Compound  Space group  Functional  Centroid of the phonon DOS [1/cm]
Ti3Ru  Pm-3n  ML-DFT (r2SCAN)  177
hexagonal Gd$_3$NiInS$_7$  P6$_3$, no. 173  ML-DFT (r2SCAN)  184
orthorhombic C$_3$H$_7$MgNO$_7$  P2$_1$2$_1$2$_1$, no. 19  ML-r2SCAN+rVV10  1026
CaAu2Bi2  P-3m1  ML-r2SCAN+rVV10  89
trigonal Fe$_2$Ge  P3m1, no. 156  ML-DFT (r2SCAN)  180
cubic ZnCo$_2$Se$_4$  Fd$\bar{3}$m, no. 227  ML-DFT (r2SCAN)  193
orthorhombic Ba$_3$Ga$_4$O$_9$  Cmm2, no. 35  ML-DFT (r2SCAN)  314
orthorhombic RbY$_2$Ag$_3$S$_5$  Cmcm, no. 63  ML-DFT (r2SCAN)  152